Rough figures, taken from calculations and perturbed at random

With approximate HSE, we obtain for interstitial F (F(i)) diffusion in ordered ferroelectric Hf0.5Zr0.5O2 (1- charge state) a migration barrier along [0 0 1] of 0.84 eV. Calculations on the F-P pair (F(i)–P(Si)) in zinc-blende Si0.5Ge0.5 (an ordered alloy) with approximate HSE (remark: P_Si(+1) can rearrange into a lower defect; F_i can rearrange into a lower defect) yield a binding energy ((P(Si)-F(i))[0] formed from P(Si)[+] + F(i)[-], energy released on pairing) of 0.62 eV.